A fitted model's guesses.

crystal & symmetry & case & method & remark & result \\
\hline
Mg2Al2O5 & Ima2 & (211) surface, from the bulk band edges & ML-hybrid DFT (HSE06) & - & ionization potential (IP) 6.94 eV \\
hexagonal WSe$_{2}$(0001)/cubic KBr(110) junction, coincidence cell 3 & - & - & ML-r2SCAN+rVV10 & this method failed a lab check & work of separation 0.21 J m⁻² \\
In$_{3}$Bi$_{3}$Se$_{8}$ & R-3m, No. 166 & - & ML-r2SCAN+rVV10 & - & ω$_{p}$ 2.43 eV \\
CsBaBrCl2 & P4/mmm & - & ML-r2SCAN+rVV10 & - & hole effective mass m$_{h}$* 2.05 m_e \\